Surrogate-model predictions

[ML-predicted r²SCAN+rVV10] cubic BP (111)B on a hexagonal GaS (0001) substrate: separation work = 0.24 J/m2
[ML-predicted r²SCAN+rVV10] hcp Os (10-10) on a L12 ThRh3 (100) substrate: separation work = 5.16 J/m2
[ML-predicted r²SCAN+rVV10] β-WP2 (021) on an orthorhombic TiSi (210) substrate: separation work = 1.98 J/m2
[ML-predicted r²SCAN+rVV10] hexagonal Be (0001) on a trigonal MgAl2C2 (0001) substrate (remark: this method failed a lab check: work of separation): separation work = 1.56 J/m2
[ML-predicted r²SCAN+rVV10] Rh(111) on Na2O(110) (antifluorite structure) (remark: this method failed a lab check: a work of adhesion's change between two substrates): ideal work of separation (W_sep) = 1.42 J/m2
[ML-predicted r²SCAN+rVV10] tetragonal KAgO (110) on an orthorhombic Rh2O3 (100) substrate: separation work = 1.15 J/m2
[ML-predicted r²SCAN+rVV10] monoclinic Te2O5 (001) on an orthorhombic Al4CO4 (110) substrate: separation work = 1.4 J/m2
[ML-predicted r²SCAN+rVV10] orthorhombic HfSi (210) on a cubic LaN (100) substrate (remark: this method failed a lab check: work of separation): separation work = 2.28 J/m2
[ML-predicted r²SCAN+rVV10] cubic ZrC (100) on a trigonal ZrTe2 (0001) substrate: separation work = 0.68 J/m2
[ML-predicted r²SCAN+rVV10] Pnma Ir2Si(010) on I-42d ZnSnSb2(110) (remark: this method failed a lab check: work of separation): separation work = 2.01 J/m2
[ML-predicted r²SCAN+rVV10] TiN (001) coating on MgB2 (10−11) (remark: this method has passed no lab check, and failed one on pairs that react): ideal work of separation (W_sep) = 1.98 J/m2
[ML-predicted r²SCAN+rVV10] rhombohedral SrSn2As2 (0001) on a tetragonal NbPd3 (101) substrate: separation work = 2.44 J/m2
[ML-predicted r²SCAN+rVV10] orthorhombic CoGe2 (110) on a tetragonal Cs2HgO2 (110) substrate (remark: this method failed a lab check: work of separation): separation work = 0.96 J/m2
[ML-predicted r²SCAN+rVV10] I4/mmm In(101) on Fm-3m HoAs(100): separation work = 0.91 J/m2
[ML-predicted r²SCAN+rVV10] cubic AlP (100) on an antiperovskite K3OI (100) substrate: separation work = 2.44 J/m2
[ML-predicted r²SCAN+rVV10] Fm-3m NiSi2(110) on P213 PtAl(110): separation work = 3.12 J/m2
[ML-predicted r²SCAN+rVV10] cubic ZrMo2 (111) on a hexagonal Co (0001) substrate: separation work = 4.74 J/m2
[ML-predicted r²SCAN+rVV10] Fm-3m NiSi2(111) on Fm-3m Ag(111): separation work = 2.02 J/m2
[ML-predicted r²SCAN+rVV10] 413 MAX phase AlTi4N3 (0001) on an oP10-CrB4 (001) substrate: separation work = 5.03 J/m2
[ML-predicted r²SCAN+rVV10] β-Ta2N (10-10) on a L12 ScRh3 (111) substrate: separation work = 4.38 J/m2
[ML-predicted r²SCAN+rVV10] cubic ScAl3 (100) on a rhombohedral Ba2NF (0001) substrate (remark: this method failed a lab check: work of separation): separation work = 1.05 J/m2
[ML-predicted r²SCAN+rVV10] tetragonal Mn3Ga (001) on a CsCl-type TbZn (100) substrate: separation work = 2.99 J/m2
[ML-predicted r²SCAN+rVV10] rock-salt NaI (110) on a trigonal Li2ZrF6 (10-10) substrate: separation work = 0.23 J/m2
[ML-predicted r²SCAN+rVV10] Pm-3m HoHg(110) on Cmmm Nb5B6(010): separation work = 3.23 J/m2
[ML-predicted r²SCAN+rVV10] trigonal Ag2F (10-10) on an α-Ge3N4 (10-10) substrate (remark: this method failed a lab check: work of separation): separation work = 1.83 J/m2
[ML-predicted r²SCAN+rVV10] body-centered tetragonal In (001) on a tetragonal Ba2SnO4 (001) substrate (remark: this method failed a lab check: work of separation): separation work = 0.63 J/m2
[ML-predicted r²SCAN+rVV10] I4/mcm W5Si3(110) on P-4m2 Ga2AsP(100) [zincblende (110)] (remark: this method failed a lab check: work of separation): separation work = 2.3 J/m2
[ML-predicted r²SCAN+rVV10] P6/mmm AlB2(10-11) on P63/mmc Ru(10-10): separation work = 4.18 J/m2
[ML-predicted r²SCAN+rVV10] hexagonal MoC (10-11) on an orthorhombic InI (111) substrate (remark: this method failed a lab check: work of separation): separation work = 1.2 J/m2
[ML-predicted r²SCAN+rVV10] P-3m1 BaMg2Sb2(0001) on P63/mmc MoTe2(0001): separation work = 0.39 J/m2
[ML-predicted r²SCAN+rVV10] cubic TiRu (110) on an A15 Nb3Te (110) substrate: separation work = 4.82 J/m2
[ML-predicted r²SCAN+rVV10] C15 MgCu2 (100) on a β-CdUO4 (010) substrate (remark: this method failed a lab check: work of separation): separation work = 1.73 J/m2